Machine-learning estimates, not calculations

| Crystal | Theory | Remark | Result |
|---|---|---|---|
| hexagonal ZrNi3(0001) covered by cubic Co(111) | ML-r2SCAN+rVV10 | - | work per unit area to separate the interface into two free surfaces 4.11 J m⁻² |
| cubic Rh(100) covered by cubic Al(111) | ML-r2SCAN+rVV10 | - | work per unit area to separate the interface into two free surfaces 5.33 J m⁻² |
| tetragonal In(001) covered by orthorhombic CaTi2O4(010) | ML-r2SCAN+rVV10 | - | work per unit area to separate the interface into two free surfaces 1.31 J m⁻² |
| orthorhombic Co2Si(101) covered by orthorhombic TaB(111) | ML-r2SCAN+rVV10 | - | work per unit area to separate the interface into two free surfaces 5.42 J m⁻² |
| cubic Nb3Ge(110) covered by tetragonal TiAl3(001) | ML-r2SCAN+rVV10 | - | work per unit area to separate the interface into two free surfaces 4.03 J m⁻² |
| cubic Nb(110) covered by orthorhombic NbB(010) | ML-r2SCAN+rVV10 | - | work per unit area to separate the interface into two free surfaces 4.39 J m⁻² |
| hexagonal BN(0001) covered by rhombohedral Cs2O(0001) | ML-r2SCAN+rVV10 | - | work per unit area to separate the interface into two free surfaces 0.28 J m⁻² |
| hexagonal Co(10-10) covered by tetragonal La2BiO2(101) | ML-r2SCAN+rVV10 | - | work per unit area to separate the interface into two free surfaces 1.88 J m⁻² |
| rhombohedral KDyS2(10-14) covered by tetragonal Pt2Si(100) | ML-r2SCAN+rVV10 | this method failed a lab check: work of separation | work per unit area to separate the interface into two free surfaces 1.06 J m⁻² |
| P-3m1 Ta2C(01-11) on Ibam SiSe2(110) | ML-r2SCAN+rVV10 | this method failed a lab check: work of separation | work per unit area to separate the interface into two free surfaces 1.18 J m⁻² |
| tetragonal NbAs(101) covered by orthorhombic NbB(010) | ML-r2SCAN+rVV10 | - | work per unit area to separate the interface into two free surfaces 3.89 J m⁻² |
| Cu(111)/Hf-terminated SrHfO3(101) (orthorhombic perovskite structure) stack | ML-r2SCAN+rVV10 | this method failed a lab check: a work of adhesion's change between two substrates | reversible work per unit area to separate the interface into two free surfaces 1.26 J m⁻² |
| cubic ZrRu(100) covered by cubic CoAl(110) | ML-r2SCAN+rVV10 | - | work per unit area to separate the interface into two free surfaces 4.07 J m⁻² |
| tetragonal MgF2(101) covered by cubic Ta(110) | ML-r2SCAN+rVV10 | this method failed a lab check: work of separation | work per unit area to separate the interface into two free surfaces 0.96 J m⁻² |
| tetragonal CuAlTe2(110) covered by cubic Al(111) | ML-r2SCAN+rVV10 | this method failed a lab check: work of separation | work per unit area to separate the interface into two free surfaces 0.74 J m⁻² |
| cubic BaMoO3(111) covered by tetragonal Nb5Ge3(101) | ML-r2SCAN+rVV10 | - | work per unit area to separate the interface into two free surfaces 3.36 J m⁻² |
| rhombohedral Ti2O3(11-20) covered by hexagonal BaAg5(11-21) | ML-r2SCAN+rVV10 | - | work per unit area to separate the interface into two free surfaces 0.94 J m⁻² |
| I4/mmm MoSi2(001) on P63/mmc Ti2InN(0001) | ML-r2SCAN+rVV10 | - | work per unit area to separate the interface into two free surfaces 4.7 J m⁻² |
| Rh(111)/B-terminated ZrB2(0001) (aluminium diboride structure) stack | ML-r2SCAN+rVV10 | this method has passed no lab check, and failed one on pairs that react | reversible work per unit area to separate the interface into two free surfaces 5.38 J m⁻² |
| hexagonal NiSb(10-10) covered by cubic NiAl(111) | ML-r2SCAN+rVV10 | - | work per unit area to separate the interface into two free surfaces 2.03 J m⁻² |
| cubic Cu2O(110) covered by cubic Cs2PtCl6(110) | ML-r2SCAN+rVV10 | - | work per unit area to separate the interface into two free surfaces 0.5 J m⁻² |
| I4/mcm W5Si3(110) on Pm-3m PrCd(110) | ML-r2SCAN+rVV10 | - | work per unit area to separate the interface into two free surfaces 2.81 J m⁻² |
| P63/mmc Hf3Al3C5(0001) on Fm-3m Co2FeAl(100) | ML-r2SCAN+rVV10 | - | work per unit area to separate the interface into two free surfaces 3.95 J m⁻² |
| SiO2(100) (P41212) covered by orthorhombic SrIn2O4(001) | ML-r2SCAN+rVV10 | - | work per unit area to separate the interface into two free surfaces 2.42 J m⁻² |
| P4/mmm TaRu(110) on P63/mmc AuSn(10-10) | ML-r2SCAN+rVV10 | - | work per unit area to separate the interface into two free surfaces 2.73 J m⁻² |
| tetragonal CaWO4(001) covered by tetragonal Na4OI2(001) | ML-r2SCAN+rVV10 | - | work per unit area to separate the interface into two free surfaces 0.27 J m⁻² |
| trigonal SrZn2As2(0001) covered by monoclinic TaSe3(10-1) | ML-r2SCAN+rVV10 | this method failed a lab check: work of separation | work per unit area to separate the interface into two free surfaces 0.33 J m⁻² |
| rhombohedral Ni3Se2(10-11) covered by cubic Fe3Al(111) | ML-r2SCAN+rVV10 | - | work per unit area to separate the interface into two free surfaces 2.21 J m⁻² |
| orthorhombic Pd3Te2(110) covered by rhombohedral Bi(0001) | ML-r2SCAN+rVV10 | - | work per unit area to separate the interface into two free surfaces 0.85 J m⁻² |
| hexagonal Zr2N2S(0001) covered by rhombohedral Al2O3(0001) | ML-r2SCAN+rVV10 | - | work per unit area to separate the interface into two free surfaces 1.28 J m⁻² |
| tetragonal MnIr(101) covered by cubic RhSi(110) | ML-r2SCAN+rVV10 | - | work per unit area to separate the interface into two free surfaces 3.52 J m⁻² |
| cubic V(100) covered by trigonal Ag2F(10-10) | ML-r2SCAN+rVV10 | - | work per unit area to separate the interface into two free surfaces 3.66 J m⁻² |